## Ac6Th6Te5Pt9 in I4mm, no. 107
ML-r2SCAN results
free-carrier plasma frequency: 2.57 eV

## Ca14Ag7Te3 in Fm-3m, no. 225
ML-r2SCAN results
free-carrier plasma frequency: 1.85 eV

## Sr5BSe4 in I4/mmm
ML-r²SCAN+rVV10 results
free-carrier plasma frequency: 1.52 eV

## GeNiRhSn in F-43m
ML-r2SCAN results
free-carrier plasma frequency: 5.76 eV

## LaScSb2Te8 in P-6m2
ML-r²SCAN+rVV10 results
free-carrier plasma frequency: 2.58 eV

## LaAu3Zn9 in C2/m, no. 12
ML-r2SCAN results
free-carrier plasma frequency: 4.80 eV

## Sc7AlCu24Pt32 in R-3m, no. 166
ML-r2SCAN results
free-carrier plasma frequency: 3.48 eV

## CaLa2Te3 in P-3m1, no. 164
ML-r²SCAN+rVV10 results
free-carrier plasma frequency: 2.82 eV